Surrogate-model predictions

MgAu (111)/RbTbS2 (10-14) stack | ML-r2SCAN+rVV10 (remark: this method failed a lab check: work of separation) | work of separation: 0.9 J/m^2
CoSi2 (111)/WSi2 (101) stack | ML-r2SCAN+rVV10 | work of separation: 2.75 J/m^2
Ag3Sn (001)/NbSe2 (0001) stack | ML-r2SCAN+rVV10 | work of separation: 0.87 J/m^2
P4/mmm NbIr(101) on R-3m B(10-11) | ML-r2SCAN+rVV10 (remark: this method failed a lab check: work of separation) | work of separation: 4.35 J/m^2
OsAl2 (001)/Sb2Te3 (0001) stack | ML-r2SCAN+rVV10 | work of separation: 0.98 J/m^2
Fd-3m ScNi2(111) on Fm-3m ThN(111) | ML-r2SCAN+rVV10 | work of separation: 3.83 J/m^2
Rh (111) on top of BaO (001) | ML-r2SCAN+rVV10 (remark: this method failed a lab check: a work of adhesion's change between two substrates) | work of separation: 1.13 J/m^2
SrIn2O4 (101)/hexagonal CdS (11-20) stack | ML-r2SCAN+rVV10 | work of separation: 0.58 J/m^2